Rh(111) contact to single-layer SnSe2; ML-r2SCAN+rVV10; unrelaxed work of separation: 3.3 J/m²
Cr(110) contact to single-layer phosphorene; ML-r2SCAN+rVV10; unrelaxed work of separation: 5.0 J/m²
Ru(0001) contact to single-layer ZrNCl; ML-r2SCAN+rVV10; unrelaxed work of separation: 0.5 J/m²
monolayer Bi2Se3 on Pb(100); ML-r2SCAN+rVV10; unrelaxed work of separation: 0.4 J/m²
NbN(100) contact to single-layer MoSe2; ML-r2SCAN+rVV10; unrelaxed work of separation: 1.1 J/m²
Mo(110) contact to single-layer HfSe2; ML-r2SCAN+rVV10; unrelaxed work of separation: 1.6 J/m²
HfSiS contact to single-layer PbI2; ML-r2SCAN+rVV10; unrelaxed work of separation: 0.2 J/m²
Cr(110) contact to single-layer GaS; ML-r2SCAN+rVV10; unrelaxed work of separation: 1.5 J/m²
Ag(110) contact to single-layer PdS2; ML-r2SCAN+rVV10; unrelaxed work of separation: 0.8 J/m²
CoSi2(110) contact to single-layer SnS2; ML-r2SCAN+rVV10; unrelaxed work of separation: 4.1 J/m²
TiSe2 contact to single-layer GaTe; ML-r2SCAN+rVV10; unrelaxed work of separation: 0.2 J/m²
monolayer MoSSe (S side down) on Cd(10-10); ML-r2SCAN+rVV10; unrelaxed work of separation: 0.5 J/m²
Mg(10-10) contact to single-layer HfS2; ML-r2SCAN+rVV10; unrelaxed work of separation: 0.8 J/m²
ZrSiS contact to single-layer GeSe; ML-r2SCAN+rVV10; unrelaxed work of separation: 0.4 J/m²
TaN(110) contact to single-layer HfSe2; ML-r2SCAN+rVV10; unrelaxed work of separation: 1.6 J/m²
Fe(110) contact to single-layer BiOCl; ML-r2SCAN+rVV10; unrelaxed work of separation: 0.6 J/m²
RhTe2 contact to single-layer PdS2; ML-r2SCAN+rVV10; unrelaxed work of separation: 0.3 J/m²
Sb(01-12) contact to single-layer WSi2N4; ML-r2SCAN+rVV10; unrelaxed work of separation: 0.3 J/m²
monolayer GaTe on AuAl2(111); ML-r2SCAN+rVV10; unrelaxed work of separation: 0.4 J/m²
monolayer Bi2Se3 on Ti3C2Cl2; ML-r2SCAN+rVV10; unrelaxed work of separation: 0.2 J/m²
monolayer WSi2N4 on Mg(0001); ML-r2SCAN+rVV10; unrelaxed work of separation: 0.2 J/m²
monolayer SnSe on Au(100); ML-r2SCAN+rVV10; unrelaxed work of separation: 1.0 J/m²
monolayer GeS on Os(10-10); ML-r2SCAN+rVV10; unrelaxed work of separation: 3.5 J/m²
W(111) contact to single-layer antimonene; ML-r2SCAN+rVV10; unrelaxed work of separation: 4.4 J/m²
Rh(100) contact to single-layer SnS; ML-r2SCAN+rVV10; unrelaxed work of separation: 3.0 J/m²
Sb(0001) contact to single-layer Sb2Te3; ML-r2SCAN+rVV10; unrelaxed work of separation: 0.3 J/m²
Sn(100) contact to single-layer GeS; ML-r2SCAN+rVV10; unrelaxed work of separation: 0.5 J/m²
CoSi2(111) contact to single-layer SnSe2; ML-r2SCAN+rVV10; unrelaxed work of separation: 1.2 J/m²
Sn(101) contact to single-layer SnS2; ML-r2SCAN+rVV10; unrelaxed work of separation: 0.5 J/m²
Ti2CCl2 contact to single-layer ZrNCl; ML-r2SCAN+rVV10; unrelaxed work of separation: 0.2 J/m²
Ru(11-20) contact to single-layer arsenene; ML-r2SCAN+rVV10; unrelaxed work of separation: 4.7 J/m²
monolayer ZrS2 on In(001); ML-r2SCAN+rVV10; unrelaxed work of separation: 0.5 J/m²